Machine-learning estimates, not calculations

| Compound | Method | Remark | Work of separation [J/m^2] |
|---|---|---|---|
| PdSi(111) (MnP type) covered by Bi(0001) | ML-predicted r²SCAN+rVV10 | this method has passed no lab check, and failed one on pairs that react | 1 |
| I4̄ ZnAl₂Se₄(100) covered by Pm3̄m VIr₃(100) | ML-predicted r²SCAN+rVV10 | this method failed a lab check: work of separation | 2.5 |
| Pnma PtSi(100) on P63mc AlN(0001)A | ML-predicted r²SCAN+rVV10 | this method failed a lab check: work of separation | 4 |
| P6₃/mmc C(0001) covered by I4/mcm Ir₃Si(001) | ML-predicted r²SCAN+rVV10 | - | 0.5 |
| P-3m1 Co2AlSi2(0001) on Cmcm NbB(010) | ML-predicted r²SCAN+rVV10 | - | 4.6 |
| Fm3̄m MgSe(100) covered by I4/mmm Sr₃Ti₂O₇(001) | ML-predicted r²SCAN+rVV10 | - | 1.2 |
| I4/mcm Mo₂B(211) covered by Pm3̄m LaZn(110) | ML-predicted r²SCAN+rVV10 | - | 3.1 |
| C2/m Al₂O₃(100) covered by Pm3̄m CuAu₃(110) | ML-predicted r²SCAN+rVV10 | this method failed a lab check: work of separation | 0.7 |
| P4̄m2 AlInP₂(112) [zincblende (110)] covered by Fm3̄m Ir(100) | ML-predicted r²SCAN+rVV10 | this method failed a lab check: work of separation | 4.1 |
| TiO2-terminated SrTiO₃(001) (cubic perovskite type) covered by La(001) | ML-predicted r²SCAN+rVV10 | this method failed a lab check: a work of adhesion's change between two substrates | 2.6 |
| Fm3̄m GeTe(100) covered by I4/mmm Pt₂Si(101) | ML-predicted r²SCAN+rVV10 | this method failed a lab check: work of separation | 1.3 |
| Fm-3m HfC(100) on R-3c Ga2O3(01-12) | ML-predicted r²SCAN+rVV10 | this method failed a lab check: work of separation | 1.4 |